Predictions of a model fitted to DFT (not simulated directly).

Within ML-r2SCAN meta-GGA, triclinic Al<sub>7</sub>BIn<sub>24</sub>N<sub>32</sub> (P1, no. 1) (at a temperature of 300 K) is found to have an isotopically pure lattice thermal conductivity of 25 W/(m K). cubic LiCl(100)/trigonal BaZnO<sub>2</sub>(01-12) was studied in ML-r²SCAN+rVV10 with HSE06 band edges, where its valence offset (film less substrate) equals -1.4 eV. A (301) slab of orthorhombic HfOTi<sub>8</sub> (C222<sub>1</sub>, no. 20) was studied in ML-r2SCAN meta-GGA, where its surface energy equals 2.2 J/m2. an Ag(111) coating on TiC(110) was studied in ML-r²SCAN+rVV10 (remark: this method failed a lab check), where its work of separation equals 2.4 J/m². Within ML-r²SCAN+rVV10, monolayer BiOCl contacted by Al(110) is found to have a unrelaxed work of separation of 0.3 J/m². Within ML-r2SCAN meta-GGA, a (0001) slab of rhombohedral ClCu<sub>2</sub>HLa<sub>4</sub>PtSi<sub>3</sub> (R3m, no. 160) is found to have a surface energy of 0.4 J/m2. A (20-23) slab of hexagonal PW (P6<sub>3</sub>/mmc, no. 194) was studied in ML-r2SCAN meta-GGA, where its work function equals 4.6 eV. RhSi on 4H-SiC(000-1) was studied in ML-r2SCAN meta-GGA, where its interface energy equals 1.8 J/m².